Rough figures, taken from calculations and perturbed at random

* HfO2, Sn on interstitial sites in charge state +4, polar orthorhombic: approximate r2SCAN (remark: r2SCAN's barrier changed by +0.41 eV from the smaller supercell to the larger, so it may not be converged in the cell's size) long-range migration barrier (along [0 0 1]) 2.48 eV